The following values are all machine-learning estimates of the named functional's results, rather than calculations or measurements. Some random noise has been added.

Within ML-predicted DFT (r2SCAN), the dopant segregation energy (positive if the dopant prefers the semiconductor interior to every interface site) for a substitutional N atom at the interface between NbSi2 and SiGe(110) (remark: an idealized interface) comes to -2.6 eV.
Modelling Pb(111) in contact with MgO(110) (rock salt type) across an interface containing 4.0e14 atoms/cm² of F (remark: this method failed a lab check: a work of adhesion's change between two substrates) with ML-predicted r2SCAN+rVV10, one finds that the separation energy per unit area (after relaxation, impurity kept on the side that minimizes the energy) is 1.75 J m-2.
For As on Ge's site next to interstitial Au in zinc-blende SiGe (F-43m, an ordered alloy), ML-predicted hybrid DFT (HSE06) gives the binding energy for neutral pair from neutral constituents (positive = bound) as about 0.86 eV.
System: a substitutional Nb impurity neighboring an interstitial Li atom in diamond cubic elemental silicon; functional: ML-predicted hybrid DFT (HSE06); binding energy (positive if they attract) (between neutral defects): 0.99 eV.
ML-predicted hybrid DFT (HSE06) E$_b$ for neutral defects (energy cost of separating the pair) for Al on Ge's site next to Br on Si's site in zinc-blende SiGe (F-43m, an ordered alloy): about 2.0 eV.
Modelling the Cu–Bi complex (Cu_{i}–Bi_{As}) in zinc-blende aluminum arsenide with ML-predicted hybrid DFT (HSE06), one finds that the binding energy (positive if they attract) (between neutral defects) is 0.34 eV.
For Zr-ended ZrB2(0001) (aluminium diboride type) covered first with Cl at 0.58 monolayer coverage and then with CuAu(101) (remark: this method has passed no lab check, and failed one on pairs that react), the relaxed work of separation (impurity left on the energetically preferred surface) expected from ML-predicted r2SCAN+rVV10 is 0.4 J m-2.
The value we adopt for the ML-predicted DFT (r2SCAN) energy of segregation (dopant at the optimal interface site minus dopant in the semiconductor) of the B_Si substitutional defect sitting between the a-Sc0.9Al0.1O1.5 film and the Si(100) surface (remark: an idealized interface; a learned potential made the glass) is -0.4 eV.
For an interstitial Au atom in the interfacial region of Ti2N/Ge(111) (remark: an idealized interface), the ML-predicted DFT (r2SCAN) interface segregation energy (referenced to the dopant inside the semiconductor, negative if the best interface site attracts it) is -1.6 eV.
The ML-predicted DFT (r2SCAN) prediction for the relaxed interfacial work of separation of the Cr(110)/KCl(110) (rock salt type) stack with 5.5e14 atoms/cm² of B between the layers (remark: not checked against measurements) is 0.2 J m-2.
Entry for S on the Si sublattice at the interface that Si(100) forms with Ni (fcc) (remark: an idealized interface): ML-predicted DFT (r2SCAN) segregation energy (minimum dopant energy over interface sites minus its energy within the semiconductor) = -2.14 eV.
This section concerns a C-on-B substitution neighboring a Ti-on-B substitution in cubic BAs, whose Eb (isolated defects minus complex) for neutral defects in ML-predicted hybrid DFT (HSE06) is 1.0 eV.
Q: What is the ML-predicted DFT (r2SCAN) separation energy per unit area (after relaxation, impurity kept on the side that minimizes the energy) for Si-ended La2SiO5(010) (X1 oxyorthosilicate type) covered first with 1.00 ML of B and then with Au(111) (remark: not checked against measurements)? A: 0.72 J m-2.
[ML-predicted hybrid DFT (HSE06)] The binding energy of the complex (neutral defects, energy cost of separating the pair) for the Ga<sub>Mg</sub>–Nb<sub>i</sub> complex in MgO (Fm-3m) is 2.9 eV.
Applied to a nearest-neighbor Hf_i–Ge_In pair in InGaZnO4 (P2/m, No. 10, an ordered alloy), ML-predicted hybrid DFT (HSE06) gives the binding energy (neutral pair from neutral constituents, positive = bound) as 0.9 eV.
Evaluating the relaxed adhesion energy (work per area to split the interface, minimized over which surface keeps the impurity) for the V(110)/LaAlO3(11-20) (rhombohedral perovskite type) boundary decorated with S at a dose of 1.1e15 cm^-2 (remark: not checked against measurements) with ML-predicted DFT (r2SCAN) gives 0.4 J m-2.
The value we adopt for the ML-predicted hybrid DFT (HSE06) association energy (energy cost of separating the pair) for neutral defects of a substitutional Hf impurity at the Ge site complexed with a substitutional B impurity at the Si site in zinc-blende SiGe (compositionally ordered alloy) is 0.82 eV.
